Estimates for ideal, clean interfaces

Q: What does ML-estimated r2SCAN+rVV10 give for a Ti(0001) coating on X1 oxyorthosilicate-structured La2SiO5(−101) (remark: this method failed a lab check: a work of adhesion's change between two substrates)?
A: The ideal work of separation (W_sep) is 1.74 J/m².

Q: What does ML-estimated r2SCAN+rVV10 give for a Be(0001) (P63/mmc)/RbTmS2(10-14) (R-3m) stack (remark: this method failed a lab check: work of separation)?
A: The separation work is 0.94 J/m².

Task: estimate the ML-estimated r2SCAN+rVV10 result for Pm-3m ZrRh3(111) on P6/mmm SrAg5(11-21).
Answer: separation work 2.64 J/m²

Task: estimate the ML-estimated r2SCAN+rVV10 result for a K2SO4(100) (Pnma)/Ge2ON2(110) (Cmc21) stack.
Answer: separation work 0.96 J/m²

Task: estimate the ML-estimated r2SCAN+rVV10 result for a TaNi2(112) (I4/mmm)/CaSO4(010) (Cmcm) stack (remark: this method failed a lab check: work of separation).
Answer: separation work 0.82 J/m²

Q: What does ML-estimated r2SCAN+rVV10 give for a Bi(0001) coating on C(111) (diamond type) (remark: this method failed its lab check)?
A: The ideal work of separation (W_sep) is 0.39 J/m².

Q: What does ML-estimated r2SCAN+rVV10 give for a WSi2(110) (I4/mmm)/LaZn(110) (Pm-3m) stack?
A: The separation work is 2.91 J/m².

Task: estimate the ML-estimated r2SCAN+rVV10 result for a SrSn(001) (Cmcm)/CuAl2(110) (I4/mcm) stack.
Answer: separation work 1.29 J/m²